| compound | space group | functional | remark | result |
|---|---|---|---|---|
| AlO5ScTi | Cmc21 | ML-r²SCAN | - | atomisation energy per atom 6.8 eV per atom |
| DyCr(NO3)2 | R-3 | ML-r²SCAN+U | 4f levels left out | predicted smallest direct gap 3.0 eV |